Approximate values from a learned model for possibly hypothetical materials.

We ran ML-r2SCAN+U+rVV10 shifted to the HSE06 gap on Cl6HgMgTl in #69 and found that its direct absorption at 589 nm is 0.2 per μm. We ran ML-r2SCAN on AuPd6Rh in #163 and found that its volume is 15.2 Å³ per atom. When B8GaZr3 in #191 is calculated with ML-r2SCAN, the interband ε2 (1.25 eV) is 26.7. We ran ML-r2SCAN+rVV10 on Br3FrYb in #221 and found that its longitudinal sound speed is 2.85 km/s. We ran ML-r2SCAN on As4CaMg6O17 in #166 and found that its mean longitudinal polar phonon is 61.3 meV. When OP3Ra4Rb in #140 is calculated with ML-r2SCAN+rVV10, the volume is 32.0 Å³ per atom. We ran ML-r2SCAN on ScIr3Si7 in Pmm2 and found that its volume is 15.0 Å³ per atom. When CoCuInO4 in #74 is calculated with ML-r2SCAN+U, the density is 6.38 g/cm³. We ran ML-r2SCAN on CoNi4Zr in #216 and found that its interband ε2 (3 eV) is 14.3. We ran ML-r2SCAN on BaCa2LaZn2 in Immm and found that its cohesive energy with spin-orbit coupling is 2.31 eV/atom. When Br6InKPa in #163 is calculated with ML-r2SCAN+rVV10, the electron mass (in the ab plane) is 33 m_e. We ran ML-r2SCAN+rVV10 shifted to the HSE06 gap on ClH9N2O2Tl11 in #2 and found that its birefringence at 589 nm is 0.36. When neodymium aluminate (NdAlO3) in #2 (at 300 K) is calculated with ML-r2SCAN, the lattice thermal conductivity (c) is 3.7 W/(m K). We ran ML-r2SCAN on Cr3STe3 in #148 and found that its density is 5.80 g/cm³. When Fe(NO3)2 in Pa-3 is calculated with ML-r2SCAN+U, the elastic constant (C12) is 38 GPa. When CrF11MgVZn in #5 is calculated with ML-r2SCAN+U shifted to the HSE06 gap, the refractive index at 589 nm (along c) is 1.54. We ran ML-r2SCAN+U shifted to the HSE06 gap on As2O4Sn in #84 and found that its birefringence at 589 nm is 0.066. We ran ML-HSE06 on B14Ba5Cr5 in #164 and found that its largest atomic moment is 2.38 μB. We ran ML-r2SCAN on Ba2Ca3La3NiPt in P4/mmm and found that its spin polarisation at Fermi level is -2 %. When F10Na4OPd2 in #139 is calculated with ML-r2SCAN+rVV10, the isochoric specific heat at 298 K is 0.695 J/(g K). We ran ML-r2SCAN+rVV10 on Ge3Se2TeY6 in #12 and found that its density is 5.63 g/cm³. When a Ta2Ni(101)/Ag(110) stack is calculated with ML-r2SCAN+rVV10, the contact potential is 0.01 eV. When Pb3PtTaTe6Tm6 in #25 is calculated with ML-r2SCAN+rVV10, the absorption of a small sphere in water (700 to 1350 nm) is 5.22 μm²/μm³. We ran ML-r2SCAN on Ag3Mg13 in #187 and found that its states at Fermi level is 0.298 per eV per atom. We ran ML-r2SCAN+rVV10 with HSE06 band edges on Sn on In's site in In3AlAs4 in I-42m (in the growth that favours it most) (remark: further charges may be stable) and found that its formation energy with Fermi level at valence band top (charge 0) is 0.40 eV. When Co18Ni12Ta5Zn5 in #67 is calculated with ML-r2SCAN, the interband ε2 (3 eV) is 19.3. We ran ML-r2SCAN on Hf4N11ScZr4 in #12 and found that its volume is 12.8 Å³ per atom. We ran ML-r2SCAN on CoIrPtTa in #47 and found that its least unscreened plasma energy over polarisations is 2.83 eV. When BaS4Y2 in #63 is calculated with ML-r2SCAN+rVV10, the predicted least direct gap with spin-orbit coupling is 1.78 eV. We ran ML-r2SCAN on Al4Ga3Ru9Y8 in #166 and found that its net magnetic moment is 0.001 μB per atom. When La3S6Sc in #148 (at 300 K) is calculated with ML-r2SCAN, the isochoric heat capacity is 1.37 MJ/(m³ K). When Sc4YPd5 in P4/mmm is calculated with ML-r2SCAN, the wavelength (dip in reflectance) is 428 nm.